Surrogate-model predictions

monoclinic HfO2, complex of a N atom occupying an O site and a N_i interstitial
functional: surrogate HSE06
binding energy when E_F lies at the host's own trapped hole's level: -1.86 eV

α-Al2O3 (R-3c), Ga on Al's site next to interstitial vanadium (V, which isn't a vacancy)
functional: surrogate HSE06
binding energy (positive if they attract) (Ga_Al(0) + vanadium_i(+3) → Ga_Al–vanadium_i(+3)): 0.16 eV

wurtzite GaN, nearest-neighbour configuration of the O_N substitutional defect and a single K interstitial
functional: ML-HSE06
charge-conserving binding energy for O_N(+1) + K_i(+1) + 2 e⁻ → O_N–K_i(0): -0.16 eV

alpha-quartz SiO2 (P3221), Re replacing a Si atom paired with a Sn atom occupying a Si site
functional: ML-HSE06
binding energy for all-neutral constituents: 0.3 eV

4H-SiC (P63mc), Ga on the Si sublattice and one Ag atom in place of a host C atom on neighbouring sites
functional: ML-predicted HSE06
defect-pair binding energy for Ag_C(+2) + Ga_Si(0) → Ag_C–Ga_Si(+2): 1.53 eV

Hf0.5Zr0.5O2 in hafnia's polar orthorhombic form, with Hf and Zr in alternate (001) planes, complex of rhenium in place of one zirconium atom and tungsten replacing a hafnium atom
functional: ML-estimated HSE06
binding energy (positive if they attract) (Re_Zr(-2) + W_Hf(-1) → Re_Zr–W_Hf(-3)): 0.47 eV

diamond cubic Si, iron interstitial next to an iron interstitial
functional: ML-estimated HSE06
binding energy (positive if they attract) (Fe_i(0) + Fe_i(+1) → Fe_i–Fe_i(+1)): 0.34 eV

crystalline InGaZnO4, with Ga and Zn ordered in rows, complex of a hafnium atom occupying a zinc site and substitutional tin on the zinc sublattice
functional: ML-predicted HSE06
complex binding energy for total charge +3: -0.62 eV

β-Ga2O3, nearest-neighbour pair of the P_O substitutional defect and an extra Be atom between lattice sites
functional: estimated HSE06
binding energy (positive if they attract) (P_O(+1) + Be_i(+2) → P_O–Be_i(+3)): -0.39 eV